Surrogate-model predictions for real and hypothetical materials.

When AuPb2 on Ge(001) is calculated with ML-r²SCAN, the interfacial energy is 0.62 J/m².
When Mo2B/O-terminated diamond (111) is calculated with ML-r²SCAN, the interfacial energy is -3.05 J/m².
We ran ML-r²SCAN on Er3Si5/AlGaN2 (0001) and found that its interfacial energy is 0.18 J/m².
When ZrAl3/4H-SiC (000-1) is calculated with ML-r²SCAN, the interfacial energy is 1.82 J/m².
We ran ML-r²SCAN on Al on diamond(001) and found that its interfacial energy is 3.42 J/m².
We ran ML-r²SCAN on Zr3In/BeTe (110) and found that its interfacial energy is 0.11 J/m².
We ran ML-r²SCAN on Pd2Si/c-BN (001) and found that its interfacial energy is 4.70 J/m².
We ran ML-r²SCAN on LaSe on Si(001) and found that its interfacial energy is 0.87 J/m².
When VPt/InAs (110) is calculated with ML-r²SCAN, the interfacial energy is 0.94 J/m².
We ran ML-r²SCAN on Ca2N on SiGe(001) and found that its interfacial energy is -0.11 J/m².
When IrO2/Ge (110) is calculated with ML-r²SCAN, the interfacial energy is -2.08 J/m².
When W2B/c-BN (110) is calculated with ML-r²SCAN, the interfacial energy is 4.50 J/m².
When V2Ga5 on AlGaN2(0001) is calculated with ML-r²SCAN, the interfacial energy is 1.44 J/m².
When FeCo2Si/CdS (10-10) is calculated with ML-r²SCAN, the interfacial energy is 2.03 J/m².
We ran ML-r²SCAN on Na/β-Ga2O3 (100) and found that its interfacial energy is -2.30 J/m².
We ran ML-r²SCAN on MoSi2/CdSe (000-1) and found that its interfacial energy is 1.83 J/m².